Surrogate-model predictions for real and hypothetical materials.

Within ML-r2SCAN+rVV10, Ge4As2Te7(0001) on top of Ti2AlN(0001) (remark: this method failed a lab check) is found to have a work per unit area to separate the interface into two free surfaces of 2.47 J m-2. MgPdF6(01-12) on top of TiB2(10-12), fit 2 was studied in ML-r2SCAN+rVV10 (remark: this method failed a lab check), where its work per unit area to separate the interface into two free surfaces equals 4.99 J m-2. Within ML-r2SCAN+rVV10, TiN(100) on top of Ca3GeO(100), fit 2 (remark: this method failed a lab check) is found to have a work per unit area to separate the interface into two free surfaces of 0.71 J m-2. Within ML-r2SCAN+rVV10, NdGa2(0001) on top of AlTi4N3(0001), fit 2 (remark: this method failed a lab check) is found to have a work per unit area to separate the interface into two free surfaces of 3.91 J m-2. MgCu2(100) on top of InGa3N4(010) [wurtzite (11-20)] was studied in ML-r2SCAN+rVV10 (remark: this method failed a lab check), where its work per unit area to separate the interface into two free surfaces equals 2.22 J m-2. tetragonal YSi2(103) on top of Bi2Se3(0001) was studied in ML-r2SCAN+rVV10 (remark: this method failed a lab check), where its work per unit area to separate the interface into two free surfaces equals 0.45 J m-2. TaNi3(001) on top of cubic C(110) was studied in ML-r2SCAN+rVV10 (remark: this method failed a lab check), where its work per unit area to separate the interface into two free surfaces equals 4.97 J m-2. Within ML-r2SCAN+rVV10, HfTe5(010) on top of Ca(100) (remark: this method failed a lab check) is found to have a work per unit area to separate the interface into two free surfaces of 1.71 J m-2. ZrN(100) on top of Pd(100), fit 3 was studied in ML-r2SCAN+rVV10 (remark: this method failed a lab check), where its work per unit area to separate the interface into two free surfaces equals 3.33 J m-2. Within ML-r2SCAN+rVV10, Fe2B(101) on top of SrS(100), fit 2 (remark: this method failed a lab check) is found to have a work per unit area to separate the interface into two free surfaces of 1.08 J m-2. TiN(100) on top of BaMg2N2(0001) (P-3m1) was studied in ML-r2SCAN+rVV10 (remark: this method failed a lab check), where its work per unit area to separate the interface into two free surfaces equals 1.27 J m-2. Within ML-r2SCAN+rVV10, SrS(100) on top of t-HfO2(101) (remark: this method failed a lab check) is found to have a work per unit area to separate the interface into two free surfaces of 0.72 J m-2.